Surrogate-model predictions for real and hypothetical materials (not first-principles results).

When Hf (0001)/NaF (110) is calculated with ML-r²SCAN+rVV10 with HSE06 band edges, the electron barrier is 1.7 eV.

We ran ML-r²SCAN+rVV10 with HSE06 band edges on Pt(111) on NaTaO3(010) (orthorhombic perovskite structure) and found that its electron barrier is 1.3 eV.

We ran ML-r²SCAN+rVV10 with HSE06 band edges on Cu (111)/Si-ended La2SiO5 (010) and found that its electron barrier is 2.3 eV.

When Rh (001)/ZnAl2O4 (001) is calculated with ML-r²SCAN+rVV10 with HSE06 band edges, the electron barrier is 2.9 eV.

When Cu (111)/LiF (110) is calculated with ML-r²SCAN+rVV10 with HSE06 band edges, the electron barrier is 6.2 eV.

We ran ML-r²SCAN+rVV10 with HSE06 band edges on Cu (001)/LiCl (001) and found that its electron barrier is 3.7 eV.

We ran ML-r²SCAN+rVV10 with HSE06 band edges on Na (110)/HfSiO4 (101) and found that its electron barrier is 2.3 eV.

When Sb (0001)/AlF3 (10−10) is calculated with ML-r²SCAN+rVV10 with HSE06 band edges, the electron barrier is 2.2 eV.

We ran ML-r²SCAN+rVV10 with HSE06 band edges on Pb (111)/NaTaO3 (120) and found that its electron barrier is -0.1 eV.

When Y (0001)/baddeleyite-type ZrO2 (001) is calculated with ML-r²SCAN+rVV10 with HSE06 band edges, the electron barrier is 0.7 eV.

When Nb (110)/CaSnO3 (001) is calculated with ML-r²SCAN+rVV10 with HSE06 band edges, the electron barrier is 0.1 eV.

We ran ML-r²SCAN+rVV10 with HSE06 band edges on RuAl (110)/corundum-type Al2O3 (0001) and found that its electron barrier is 5.1 eV.

We ran ML-r²SCAN+rVV10 with HSE06 band edges on Pd (111)/YTaO4 (−111) and found that its electron barrier is 2.5 eV.

We ran ML-r²SCAN+rVV10 with HSE06 band edges on Na (110)/Li3PO4 (110) and found that its electron barrier is 2.9 eV.

When Bi(0001) on Y2Si2O7(111) (thortveitite structure) is calculated with ML-r²SCAN+rVV10 with HSE06 band edges, the electron barrier is 3.0 eV.

We ran ML-r²SCAN+rVV10 with HSE06 band edges on K(110) on CeO2(110) (fluorite structure) and found that its electron barrier is 0.7 eV.

We ran ML-r²SCAN+rVV10 with HSE06 band edges on Sn (100)/LiGaO2 (100) and found that its electron barrier is 1.6 eV.

When RuAl (110)/MgWO4 (−111) is calculated with ML-r²SCAN+rVV10 with HSE06 band edges, the electron barrier is 0.9 eV.

When Cd(0001) on MgSiN2(010) (β-NaFeO2 structure) is calculated with ML-r²SCAN+rVV10 with HSE06 band edges, the electron barrier is 2.8 eV.

When Pt (111)/Zr-ended CaZrO3 (010) is calculated with ML-r²SCAN+rVV10 with HSE06 band edges, the electron barrier is 3.1 eV.

When Ga (010)/baddeleyite-type HfO2 (111) is calculated with ML-r²SCAN+rVV10 with HSE06 band edges, the electron barrier is 1.7 eV.

We ran ML-r²SCAN+rVV10 with HSE06 band edges on Al (001)/polar orthorhombic hafnia-type ZrO2 (100) and found that its electron barrier is 1.1 eV.

When Ba (110)/Li3PO4 (110) is calculated with ML-r²SCAN+rVV10 with HSE06 band edges, the electron barrier is 2.4 eV.

When K (110)/rutile-type GeO2 (110) is calculated with ML-r²SCAN+rVV10 with HSE06 band edges, the electron barrier is 0.1 eV.

We ran ML-r²SCAN+rVV10 with HSE06 band edges on Ti (0001)/BaSO4 (100) and found that its electron barrier is 2.4 eV.

We ran ML-r²SCAN+rVV10 with HSE06 band edges on Sn (100)/rutile-type GeO2 (110) and found that its electron barrier is 0.5 eV.

When V(110) on CaTiO3(100) (orthorhombic perovskite structure) is calculated with ML-r²SCAN+rVV10 with HSE06 band edges, the electron barrier is 0.0 eV.

When Pd (001)/MgTiO3 (10−14) is calculated with ML-r²SCAN+rVV10 with HSE06 band edges, the electron barrier is 1.7 eV.

When TiAl(101) on C(110) (diamond structure) is calculated with ML-r²SCAN+rVV10 with HSE06 band edges, the electron barrier is 4.2 eV.

We ran ML-r²SCAN+rVV10 with HSE06 band edges on Nb(110) on YF3(001) (β-YF3 structure) and found that its electron barrier is 3.4 eV.

We ran ML-r²SCAN+rVV10 with HSE06 band edges on Nb (110)/corundum-type In2O3 (0001) and found that its electron barrier is -0.7 eV.

We ran ML-r²SCAN+rVV10 with HSE06 band edges on TiN (001)/Ta3N5 (011) and found that its electron barrier is 0.0 eV.